Machine-learning estimates, not calculations

At the ML-estimated HSE06 level, the Si_Hf substitutional defect next to Cu occupying one Hf site in monoclinic HfO2 shows a fixed-charge binding energy (q = 0) of 1.08 eV.